These calculated values have been blurred a little, so none is exact

approximate HSE06 gives Si substituting for Hf paired with substitutional Sr on the Hf sublattice in monoclinic HfO2 (remark: the host may rearrange around Si_Hf–Sr_Hf(0); the host may rearrange around Sr_Hf(0)) an energy lowering upon pairing, Si_Hf(0) + Sr_Hf(0) → Si_Hf–Sr_Hf(0) of 2.09 eV.
approximate HSE06 gives the C_Si substitutional defect directly beside an empty Si lattice site in 3C-SiC (remark: C_Si–v_Si can rearrange into a lower defect) a position of the 0/-1 level above the VBM of 1.73 eV.
approximate HSE06 predicts that Be occupying one Ga site next to substitutional Ca on the Ga site in beta-Ga2O3 has a binding energy at E_F = the conduction band's bottom of -0.2 eV.
approximate HSE06 gives the nearest-neighbour pair of B on the Si sublattice and interstitial Li in α-quartz SiO2 (remark: the host may rearrange around B_Si–Li_i(-2); some electrons of B_Si–Li_i(-2) may be the host's own; B_Si–Li_i(-2) may not be converged; the host may rearrange around Li_i(-1)) a fixed-charge binding energy for B_Si(-1) + Li_i(-1) → B_Si–Li_i(-2) of -0.18 eV.
approximate HSE06 gives substitutional Ga on the In sublattice paired with a F_i interstitial in bixbyite In2O3 (remark: Ga_In–F_i(+2) can rearrange into a lower defect; Ga_In–F_i can rearrange into a lower defect; F_i(+1) can rearrange into a lower defect; F_i can rearrange into a lower defect) a binding energy of the complex formed via Ga_In(+1) + F_i(+1) → Ga_In–F_i(+2) of 0.55 eV.
approximate HSE06 predicts that a nearest-neighbor pair of an oxygen interstitial and a H_i interstitial in diamond cubic Si (Fd-3m) has a pair binding energy (H_i(-1) + O_i(0) → H_i–O_i(-1)) of 0.81 eV.
approximate HSE06 predicts that interstitial oxygen paired with interstitial oxygen in sapphire (Al2O3) (remark: O_i–O_i(-4) may not be converged) has a transition level above valence band (-2/-4) of 4.7 eV.
approximate HSE06 predicts that the C_O substitutional defect immediately neighbouring N at a site normally held by O in HfZrO4 (Pc) (an ordered alloy) (remark: the host may rearrange around C_O–N_O(+7); C_O–N_O(+7) may not be converged; C_O–N_O(+5) may not be converged; a level of C_O–N_O may be missing) has a transition level above valence band (+7/+5) of 0.62 eV.
approximate HSE06 gives Mn_int, q = 0 in rhombohedral LaAlO3 (unpaired electrons: 1) a hopping barrier for long-range diffusion (along [1 2 -1]) of 2.06 eV.
approximate HSE06 predicts that Na on Zn's site next to S on O's site in wurtzite ZnO has a +3/+1 charge-state transition energy above the VBM of 1.23 eV.
approximate HSE06 gives a complex of arsenic at a nitrogen site and a Zn_Ga substitution in wurtzite GaN (P63mc) (remark: As_N–Zn_Ga can rearrange into a lower defect) a transition level for +1/0 relative to the VBM of -0.1 eV.
approximate HSE06 gives a complex of germanium at an aluminum site and yttrium on the aluminum site in wurtzite AlN (P63mc) a binding energy (positive if they attract) (between neutral defects) of -0.15 eV.